Crystal, Space group, Theory, Result
As2O8Sb, C2/m, ML-r2SCAN meta-GGA, S-wave velocity VS 2.62 km s⁻¹
BaIn2Se4, I422, ML-r²SCAN+rVV10, energy separation between the two highest valence bands 0.000 eV
LiNbO3, R3c, ML-r2SCAN meta-GGA, elastic modulus c12 82 GPa
Cr4H4Mn3O10P2, P-1, ML-r²SCAN+U+rVV10, electron DOS effective mass 6.0 m₀
Ni9PTi2, P4/mmm, ML-r2SCAN meta-GGA, elastic anisotropy (universal index) 0.32
Br4Hf, P2/m, ML-r²SCAN+rVV10, predicted minimum direct band gap 3.31 eV
Ca4PSbSe, I4mm, ML-r2SCAN meta-GGA, P-wave velocity VP 5.07 km s⁻¹
FePtSnTi, F-43m, ML-r2SCAN meta-GGA, cohesive energy Ec including the spin-orbit interaction 4.82 eV atom⁻¹